ML-DFT (r2SCAN) predicts that non-crystalline Si–Sc–O–N (22.2 at.% Si, 18.2 at.% Sc, 35.8 at.% O and 23.9 at.% N) (remark: a learned potential made the glass) has an estimated bandgap with tail states of 3.07 eV.
ML-DFT (r2SCAN) gives V6AlSb (#166) a r2SCAN plasma frequency of 2.32 eV.
ML-HSE06 + spin-orbit coupling gives MgSe/In0.3125Al0.6875As0.75P0.25 on AlSb(001) (remark: this method failed a lab check) a ΔE_c (In0.3125Al0.6875As0.75P0.25 relative to MgSe) of -0.35 eV.
ML-DFT (r2SCAN) predicts that Sc and Ni on each other's sites in ZrSc8CoNi (P312) (charge: 0) has an antisite pair formation energy (nearby sites) of 1.64 eV.
ML-r²SCAN+rVV10 predicts that platinum diselenide (0001) on an aluminum carbide (0001) substrate (remark: this method failed a lab check) has an ideal work of separation of 0.53 J/m^2.
ML-DFT (r2SCAN) gives Ta2BS (P63/mmc) a plasma frequency ω_p of 5.29 eV.
ML-DFT (r2SCAN) predicts that the Gd6Ti2O13 (10-17) surface (#148) has an ionisation energy of 5.60 eV.
ML-DFT (r2SCAN) gives Ca in Ir at 850 K a ΔG_seg (bulk → GB) of -1.47 eV.
ML-DFT (r2SCAN) predicts that Ag2PdAlF6 (P-1) has an effective mass of electrons of 2.05 m0.
ML-DFT (r2SCAN) predicts that the Ba2SrFe2TiO8 (001) surface (#123) has an ionisation energy of 3.36 eV.
ML-DFT (r2SCAN) predicts that the interface between Hf5Ge3 and aluminum nitride (0001) has a specific interfacial energy of 2.13 J/m^2.
ML-r²SCAN with HSE06 band edges predicts that the interface between ScRu and O-terminated diamond(110) (remark: this method failed a lab check) has an n-type barrier height of 3.92 eV.
ML-r²SCAN+rVV10 with HSE06 band edges gives the H interstitial in W3Te2Se4 (#187) (remark: further charges may be stable) an E(+/0) - E_VBM of 1.05 eV.
ML-r²SCAN+rVV10 predicts that Rh(001) on Pt2Si(101) (ThH2 structure) (remark: this method failed a lab check) has an ideal work of separation of 3.59 J/m^2.
ML-r²SCAN+rVV10 with HSE06 band edges predicts that the tin(101)/1L-GeSe contact (remark: this method failed a lab check) has an n-type barrier height of 0.93 eV.
ML-r²SCAN+rVV10 predicts that Ni(001) on V-ended V3Si(111) (A15 structure) (remark: this method failed a lab check) has an ideal work of separation of 4.74 J/m^2.
ML-r²SCAN+rVV10 gives the Ag3Hg2Fe3Te8 (001) surface (#81) a specific surface energy of 0.36 J/m^2.
ML-r²SCAN+rVV10 predicts that the (10-1) surface of NaSbI4 (P2/c) has an ionisation energy of 6.28 eV.
ML-r²SCAN+rVV10 with HSE06 band edges gives praseodymium oxyselenide (0001) on top of hexagonal boron nitride (0001) (remark: 4f levels left out) a ΔE_v (Pr2O2Se relative to BN) of 1.82 eV.
ML-DFT (PBEsol) predicts that SrLaSc4Ga2Si2O2 (Pmmn) has a shear modulus of 51 GPa.
ML-DFT (r2SCAN) gives K3Mg2CaF9 (#164) an effective mass of electrons of 0.55 m0.
ML-r²SCAN, averaged at 300 K, over all directions predicts that BaAu2GeSe4 (#23) has a mean hole effective mass m_h* of 0.46 m0.
ML-hybrid DFT (HSE06) predicts that Sc3SbO6 (#148) has an estimated band gap E_g of 3.19 eV.
ML-DFT (r2SCAN) gives MgV3HgMo3S12 (#182) an ε(0) of 14.5.